compound, functional, remark, result
PdV on amorphous HfO2, ML-DFT-r2SCAN, a learned potential made the glass, unrelaxed work of separation 2.2 J m⁻²
monoclinic sodium aluminum fluoride, ML-DFT-HSE06, -, estimated bandgap 9.6 eV